Estimated by a model fitted to DFT

crystal	theory	remark	work of separation [J/m²]
Fd-3m YRh2(111) on Fm-3m ZrO2(111)	estimated r²SCAN+rVV10	this method failed a lab check: work of separation	1.93
Pnma Ni<sub>2</sub>Ge (001) on P6<sub>3</sub>/mmc Hf (10-10)	estimated r²SCAN+rVV10	-	4.64
Fm-3m Rh(111) on P63/mmc K3P(10-10)	estimated r²SCAN+rVV10	this method failed a lab check: work of separation	0.76
I4/mmm Ba<sub>3</sub>In<sub>2</sub>O<sub>6</sub> (001) on P-4m2 InGaP<sub>2</sub> (001) [zincblende (100)]	estimated r²SCAN+rVV10	-	1.03
Im-3m W(100) on Pmn21 TaIrTe4(001)	estimated r²SCAN+rVV10	-	1.88
Cmcm ScGe<sub>2</sub> (010) on P4<sub>2</sub>/mnm CrO<sub>2</sub> (100)	estimated r²SCAN+rVV10	-	2.78
Fm-3m YSb (100) on P6<sub>3</sub>mc MoN (10-10)	estimated r²SCAN+rVV10	-	1.69
Ni(001) on B-ended TaB2(0001) (aluminium diboride structure)	estimated r²SCAN+rVV10	this method has passed no lab check, and failed one on pairs that react	4.69
Cmc2<sub>1</sub> Ge<sub>2</sub>ON<sub>2</sub> (100) on C2/c BiO<sub>2</sub> (100)	estimated r²SCAN+rVV10	-	0.6
Fm-3m Al (110) on P6<sub>3</sub>/mmc ScTe (10-10)	estimated r²SCAN+rVV10	-	0.5
R-3m Y<sub>2</sub>C (10-14) on P-3m1 Er<sub>2</sub>O<sub>2</sub>Se (01-11)	estimated r²SCAN+rVV10	this method failed a lab check: work of separation	1.74
P6<sub>3</sub>/mmc AuSn (0001) on P6<sub>3</sub>/m Si<sub>3</sub>N<sub>4</sub> (0001)	estimated r²SCAN+rVV10	this method failed a lab check: work of separation	2.05
Fm-3m Pd(110) on P6/mmm MgB2(10-10)	estimated r²SCAN+rVV10	-	4.51
Pnma Pd<sub>3</sub>B (001) on Fm-3m Na<sub>2</sub>O (110)	estimated r²SCAN+rVV10	this method failed a lab check: work of separation	1.96
Im-3m Ta (100) on P-42<sub>1</sub>m AgYTe<sub>2</sub> (001)	estimated r²SCAN+rVV10	this method failed a lab check: work of separation	1.85
thortveitite-type Y<sub>2</sub>Si<sub>2</sub>O<sub>7</sub> (111) with a Ni (111) overlayer	estimated r²SCAN+rVV10	this method failed a lab check: a work of adhesion's change between two substrates	1.01
Im-3m Fe(110) on Fd-3m PrMg2(110)	estimated r²SCAN+rVV10	-	2.99
Fm-3m Cs<sub>2</sub>GeF<sub>6</sub> (110) on F-43m InSb (110)	estimated r²SCAN+rVV10	-	0.3
P6<sub>3</sub>/mmc Zn (0001) on Pm-3m CsCl (110)	estimated r²SCAN+rVV10	this method failed a lab check: work of separation	0.35
Fm-3m ZrN (100) on P2<sub>1</sub>2<sub>1</sub>2 As<sub>2</sub>SO<sub>6</sub> (001)	estimated r²SCAN+rVV10	this method failed a lab check: work of separation	2.03
Cmcm NiB (111) on P6<sub>3</sub>/mmc Co (10-11)	estimated r²SCAN+rVV10	-	4.49
P63/mmc Co(10-10) on Fddd TiSi2(111)	estimated r²SCAN+rVV10	-	3.36
P63/mcm Sc5Ge3(0001) on Cmcm ZrTe5(010)	estimated r²SCAN+rVV10	-	1.87
P4<sub>1</sub>32 Nb<sub>3</sub>Al<sub>2</sub>C (100) on Pnma Ni<sub>2</sub>Si (100)	estimated r²SCAN+rVV10	-	4.74